Learned estimates of DFT results for materials that may not exist:

[ML-HSE06+SOC] AlSb0.8125As0.1875/CdTe0.375S0.625 heterojunction, pseudomorphic on ZnTe(110) (remark: this method failed a lab check): valence band discontinuity ΔEv (positive if higher in AlAs0.1875Sb0.8125) = 0.83 eV
[ML-HSE06+SOC] Ga0.625In0.375P/GaAs0.75P0.125Sb0.125 heterojunction, pseudomorphic on GaSb(110) (remark: this method failed a lab check): valence band discontinuity ΔEv (positive if higher in In0.375Ga0.625P) = -0.37 eV
[ML-HSE06+SOC] InP0.5625As0.4375/InAs heterojunction, pseudomorphic on InP(001) (remark: this method failed a lab check): valence band discontinuity ΔEv (positive if higher in InAs0.4375P0.5625) = -0.31 eV
[ML-HSE06+SOC] In0.0625Ga0.9375As0.125P0.875/AlP0.0625As0.9375 heterojunction, pseudomorphic on In0.125Al0.875Sb(001) (remark: this method failed a lab check): valence band discontinuity ΔEv (positive if higher in In0.0625Ga0.9375As0.125P0.875) = 0.36 eV